Machine-learning estimates, not calculations

ML-predicted DFT-r2SCAN run on ZrO2 (P42/nmc), Ni migration by the vacancy mechanism, tetragonal, on Zr's site, paired with a vacancy of Zr, charge +2 finished: migration barrier = 3.19 eV